# Learned estimates of DFT results for possibly hypothetical materials

| Crystal | Symmetry | Method | Pressure coefficient of the band gap dE_g/dP [meV/GPa] |
|---|---|---|---|
| Ag6 Ca1 F8 | R3c, rhombohedral | ML-r2SCAN+U | -17 |
| Cu2ZnGeSe2S2 | C2 | ML-r²SCAN | 50 |
| Sr3NiNb2O9 | P-3m1 | ML-r2SCAN+U | -22 |
| Cu1 Lu3 Se7 Si1 | P6$_{3}$, hexagonal | ML-r²SCAN | -34 |
| ordered Ca$_{3}$BiAs$_{0.5}$P$_{0.5}$ | P2$_{1}$/c, monoclinic | ML-r2SCAN+rVV10 | 55 |
| As2 S6 Zn2 | C2/m, monoclinic | ML-r2SCAN+rVV10 | 19 |
| F6 Mo1 Sn1 | R$\bar{3}$, rhombohedral | ML-r2SCAN+U | -62 |
| Ge1 Mn3 O5 | P2$_{1}$, monoclinic | ML-r²SCAN | -2 |